ML-r²SCAN+rVV10 predicts that Ba3La4Pt8 (C2/m, monoclinic) has a predicted band-gap energy of 0.00 eV.